# A fitted model's guesses (not calculations)

Q: What does ML-r2SCAN+rVV10 give for SrMgSn2P4Se16 (space group C2/m) (at 300 K)?
A: The median group velocity of heat-carrying phonons is 1.36 km/s.